Machine-learning estimates, not calculations

CuAu-I-type MnPt(001) with a B2 ThTe(110) overlayer by surrogate r2SCAN+rVV10 => work of separation 2.94 J/m2
palmierite-type Ba3V2O8(01-12) with an ilmenite-type CaSnO3(10-14) overlayer by surrogate r2SCAN+rVV10 => work of separation 1.04 J/m2
P-4m2 Si3Ge(112) [diamond structure (110)] on Pm-3m SrTiO3(110) by surrogate r2SCAN+rVV10 => work of separation 1.85 J/m2
tetragonal Ca4As2O(001) with a body-centered cubic W(111) overlayer by surrogate r2SCAN+rVV10 (remark: this method failed a lab check: work of separation) => work of separation 1.62 J/m2